Estimated by a model fitted to DFT

Task: estimate the ML-r2SCAN+rVV10 result for Pmmn TaNi3(001) on P-62m TaN(10-10).
Answer: work of separation per unit area 4.43 J/m^2

Q: What does ML-r2SCAN+rVV10 give for orthorhombic PtGe2 (010)/cubic CoAl2O4 (100) (remark: this method failed a lab check: work of separation)?
A: The work of separation per unit area is 1.7 J/m^2.

Task: estimate the ML-r2SCAN+rVV10 result for Pm-3m NbRh3(110) on Pm-3m SrHg(111).
Answer: work of separation per unit area 2.63 J/m^2

Q: What does ML-r2SCAN+rVV10 give for rhombohedral Ni3C (01-12)/B20 PdGa (110)?
A: The work of separation per unit area is 3.83 J/m^2.

Task: estimate the ML-r2SCAN+rVV10 result for NaCl-type ThGe (100)/hexagonal BeO (10-10) (remark: this method failed a lab check: work of separation).
Answer: work of separation per unit area 1.33 J/m^2

Task: estimate the ML-r2SCAN+rVV10 result for L12 CuAu3 (110)/orthorhombic Y4C5 (100).
Answer: work of separation per unit area 2.25 J/m^2

Q: What does ML-r2SCAN+rVV10 give for tetragonal BaSrTi2O6 (110) [perovskite (100)]/tetragonal SrHCl (001)?
A: The work of separation per unit area is 0.79 J/m^2.

Q: What does ML-r2SCAN+rVV10 give for hexagonal HfB2 (0001)/rhombohedral MoS2 (0001) (remark: this method failed a lab check: work of separation)?
A: The work of separation per unit area is 2.92 J/m^2.

Q: What does ML-r2SCAN+rVV10 give for P4/mbm V3B2(100) on P6/mmm TiB2(10-11)?
A: The work of separation per unit area is 4.65 J/m^2.

Q: What does ML-r2SCAN+rVV10 give for hexagonal ScB2 (10-11)/α-Ga (001)?
A: The work of separation per unit area is 2.2 J/m^2.

Task: estimate the ML-r2SCAN+rVV10 result for monoclinic TaSe3 (001)/monoclinic TaSb2 (001).
Answer: work of separation per unit area 1.91 J/m^2

Task: estimate the ML-r2SCAN+rVV10 result for fcc Au (111)/tetragonal NbPd3 (001).
Answer: work of separation per unit area 3.38 J/m^2

Q: What does ML-r2SCAN+rVV10 give for cubic Cu3Au (110)/tetragonal SrMoO4 (001) (remark: this method failed a lab check: work of separation)?
A: The work of separation per unit area is 0.89 J/m^2.

Q: What does ML-r2SCAN+rVV10 give for tetragonal Ba2CaWO6 (110)/cubic InP (100)?
A: The work of separation per unit area is 1.29 J/m^2.

Q: What does ML-r2SCAN+rVV10 give for P3121 IrGe4(10-11) on P42/ncm AuI(001) (remark: this method failed a lab check: work of separation)?
A: The work of separation per unit area is 0.31 J/m^2.

Task: estimate the ML-r2SCAN+rVV10 result for tetragonal ZrAl3 (001)/cubic ScAl3 (100).
Answer: work of separation per unit area 3.35 J/m^2

Q: What does ML-r2SCAN+rVV10 give for cubic Rb2PtCl6 (110)/tetragonal InGaP2 (100) [zincblende (110)]?
A: The work of separation per unit area is 0.34 J/m^2.

Q: What does ML-r2SCAN+rVV10 give for orthorhombic V6Si5 (110)/cubic FeNi3 (110)?
A: The work of separation per unit area is 4.47 J/m^2.

Q: What does ML-r2SCAN+rVV10 give for hexagonal ZrB2 (10-11)/CsCl-type YbIn (110)?
A: The work of separation per unit area is 2.59 J/m^2.

Task: estimate the ML-r2SCAN+rVV10 result for hexagonal Ta2AlC (0001)/orthorhombic CaSc2O4 (100) (remark: this method failed a lab check: work of separation).
Answer: work of separation per unit area 1.18 J/m^2

Task: estimate the ML-r2SCAN+rVV10 result for cubic RhSi (100)/cubic MgAu (110).
Answer: work of separation per unit area 2.2 J/m^2

Q: What does ML-r2SCAN+rVV10 give for monoclinic Ni3Sn4 (001)/trigonal HfSe2 (0001) (remark: this method failed a lab check: work of separation)?
A: The work of separation per unit area is 0.55 J/m^2.

Task: estimate the ML-r2SCAN+rVV10 result for TiO2 (110) (P4_2/mnm)/orthorhombic Zn2SnO4 (100) [spinel (110)].
Answer: work of separation per unit area 1.46 J/m^2

Task: estimate the ML-r2SCAN+rVV10 result for bcc Ta (111)/rhombohedral RbErO2 (0001) (remark: this method failed a lab check: work of separation).
Answer: work of separation per unit area 0.4 J/m^2

Task: estimate the ML-r2SCAN+rVV10 result for Fm-3m Rb2PtCl6(111) on R-3m NiCl2(0001).
Answer: work of separation per unit area 0.22 J/m^2

Q: What does ML-r2SCAN+rVV10 give for cubic La (110)/orthorhombic Y3TaO7 (100) (remark: this method failed a lab check: work of separation)?
A: The work of separation per unit area is 1.84 J/m^2.

Q: What does ML-r2SCAN+rVV10 give for a film of Ta (110) on rutile-structured SnO2 (110) (remark: this method failed a lab check: a work of adhesion's change between two substrates)?
A: The interface separation energy is 3.25 J/m^2.

Task: estimate the ML-r2SCAN+rVV10 result for C2/c CaAl4O7(100) on I41/amd NbBO4(110).
Answer: work of separation per unit area 1.17 J/m^2

Task: estimate the ML-r2SCAN+rVV10 result for trigonal PtSe2 (0001)/GaSe (0001) (P6_3/mmc) (remark: this method failed a lab check: work of separation).
Answer: work of separation per unit area 0.33 J/m^2

Task: estimate the ML-r2SCAN+rVV10 result for cubic YP (100)/rhombohedral RbTbS2 (10-11) (remark: this method failed a lab check: work of separation).
Answer: work of separation per unit area 0.45 J/m^2

Q: What does ML-r2SCAN+rVV10 give for cuprite Cu2O (111)/orthorhombic GeSe (100)?
A: The work of separation per unit area is 0.84 J/m^2.

Q: What does ML-r2SCAN+rVV10 give for Na(110) on TiO2(001) (anatase structure) (remark: this method failed a lab check: a work of adhesion's change between two substrates)?
A: The interface separation energy is 1.35 J/m^2.